Estimates for ideal, clean interfaces

## Ca(110)/Bi2SiO5(110) interface
ML-predicted r²SCAN+rVV10 results
remark: this method failed a lab check: work of separation
ideal work of separation (W_sep): 2.74 J/m²

## MgPd(111)/ScAl3(111) interface
ML-predicted r²SCAN+rVV10 results
ideal work of separation (W_sep): 2.88 J/m²

## Cu2ZnSnS4(001)/Si3Ge(110) [diamond structure (100)] interface
ML-predicted r²SCAN+rVV10 results
ideal work of separation (W_sep): 1.46 J/m²

## cubic TaN(100)/Sb(0001) interface
ML-predicted r²SCAN+rVV10 results
ideal work of separation (W_sep): 1.15 J/m²

## Cmcm NiB(010) on Imma SiB3(010)
ML-predicted r²SCAN+rVV10 results
remark: this method failed a lab check: work of separation
ideal work of separation (W_sep): 2.69 J/m²

## V3B2(100)/RuO2(101) interface
ML-predicted r²SCAN+rVV10 results
ideal work of separation (W_sep): 4.67 J/m²

## Cmcm ZrSi(001) on C2/m In2Ge2O7(110)
ML-predicted r²SCAN+rVV10 results
remark: this method failed a lab check: work of separation
ideal work of separation (W_sep): 2.26 J/m²

## ZrGe2(010)/AlNbO4(20-1) interface
ML-predicted r²SCAN+rVV10 results
remark: this method failed a lab check: work of separation
ideal work of separation (W_sep): 0.73 J/m²